Estimated by a model fitted to DFT

surrogate r2SCAN+rVV10 predicts that a Ti₅Al₂C₃(0001) [R3̄m]/LaAlO₃(0001) [R3̄c] stack (remark: this method failed a lab check: work of separation) has a work of separation of 2 J/m². surrogate r2SCAN+rVV10 predicts that a PbTiO₃(110) [Pm3̄m]/CdP₂(100) [Pna2₁] stack has a work of separation of 0.93 J/m². surrogate r2SCAN+rVV10 gives a RbSmO₂(101̄4) [R3̄m]/BN(110) [F4̄3m] stack a work of separation of 1.08 J/m². surrogate r2SCAN+rVV10 predicts that a TaN(100) [Fm3̄m]/InS(010) [Pnnm] stack (remark: this method failed a lab check: work of separation) has a work of separation of 1.74 J/m². surrogate r2SCAN+rVV10 gives an IrSi(010) [Pnma]/Ca₂Pt₃O₈(0001) [R3̄m] stack (remark: this method failed a lab check: work of separation) a work of separation of 0.69 J/m². surrogate r2SCAN+rVV10 predicts that a Hf₃Te₂(001) [I4/mmm]/Hf₅Si₃(101̄0) [P6₃/mcm] stack has a work of separation of 1.9 J/m². surrogate r2SCAN+rVV10 gives P63/mmc Ru(10-10) on R-3c Ga2O3(01-12) (remark: this method failed a lab check: work of separation) a work of separation of 2.06 J/m². surrogate r2SCAN+rVV10 gives a NbAu₂(101̄1) [P6/mmm]/TiRu(100) [Pm3̄m] stack a work of separation of 3.78 J/m². surrogate r2SCAN+rVV10 predicts that an YMg(110) [Pm3̄m]/BaNbO₃(100) [Pm3̄m] stack has a work of separation of 1.76 J/m². surrogate r2SCAN+rVV10 gives a Rh₂P(110) [Fm3̄m]/Co(111) [Fm3̄m] stack a work of separation of 3.43 J/m². surrogate r2SCAN+rVV10 gives a Co(101̄1) [P6₃/mmc]/TiSi₂(021) [Cmcm] stack a work of separation of 3.63 J/m². surrogate r2SCAN+rVV10 gives a Co₂MnAl(100) [Fm3̄m]/Al₅C₃N(0001) [P6₃/mmc] stack (remark: this method failed a lab check: work of separation) a work of separation of 2.37 J/m².